These calculated values have been blurred a little, so none is exact

[approximate HSE06] monoclinic HfO2, +4 state of Si(i): activation energy for migration (within the (1 0 0) plane) = 2.44 eV